Properties predicted by machine learning for real and hypothetical materials.

With ML-r2SCAN on a learned potential's paths, we obtain for holmium vacancy diffusion in barium holmium ruthenium oxide Ba$_2$HoRuO$_6$ (Fm-3m) (ion charge: 2, path: the easiest) a migration barrier of 3.55 eV. Calculations on amorphous Ge32As15Mg9Se26S18 with ML-r2SCAN+D3 (remark: a learned potential made the glass) yield a formation energy of -0.27 eV/atom. Calculations on amorphous La$_2$O$_3$–ZrO$_2$ (61.3 mol% La$_2$O$_3$, 38.7 mol% ZrO$_2$) with ML-r2SCAN+rVV10 (remark: a learned potential made the glass) yield a Young's modulus of 88 GPa. Calculations on the (10-10) facet of intermetallic Zr$_3$Fe (P-3) with an ML model of the study of adsorption in HSE06 (starting from r2SCAN+rVV10's structures) yield an adsorption energy of H by HSE06 of -1.12 eV. With ML-r2SCAN+rVV10 with HSE06 band edges, we obtain for the cubic KMgF$_3$(100)/A-type Nd$_2$O$_3$(0001) interface, lattice match 4 (remark: 4f levels left out) a valence offset (film less substrate) of -3.14 eV. With ML-r²SCAN, we obtain for the (101) facet of Y$_3$Zr$_6$Al$_3$Co$_4$Pt$_3$ (P4/mmm) a work function of 3.59 eV. Calculations on two-layer Mn$_2$LuTe$_2$ with ML-r2SCAN+rVV10 (remark: this method failed a lab check) yield a work of separation of 0.330 J/m². With ML-r²SCAN, we obtain for Pr6Y16Mg3Si28 (Cmm2) a shear modulus of 58 GPa. Calculations on Zr2Zn25Ir6Ru2 (Fmmm) with ML-r²SCAN (remark: without LO-TO splitting) yield a highest zone-center phonon of 279 cm⁻¹. Calculations on C$_6$H$_{12}$NiN$_8$S$_8$ (P-1) with ML-r2SCAN+rVV10 yield an estimated band gap of 0.69 eV. With ML-r²SCAN, we obtain for intermetallic Mg$_2$PtZn (Pmmn) a bulk modulus of 90 GPa. Calculations on Hf$_4$MgInCu$_2$Ge$_2$Pd$_5$ (Pm) with ML-r²SCAN yield a plasma frequency of 2.93 eV.